1. trigonal silicon nitride (10-10)/fcc copper(111) stack, coincidence cell 2: ML-r2SCAN+rVV10 (remark: this method failed a lab check) work of separation 2.2 J/m²